Estimates, from a fitted model

Each compound, then its ML-estimated E_g [eV]
In0.05Al0.95N: 5.4
Cd4P3Rb: 1.1
Ag2CdPb2Se6: 0.75
Ag2Mo1.96Ta0.04O7: 2.9
NaB3Ge0.5Sn0.5S7 (P63): 2.6
BBr2KS3Zn2: 4.8
As2CsS8Sb3: 1.9
SbAgSe4Cu2: 0.45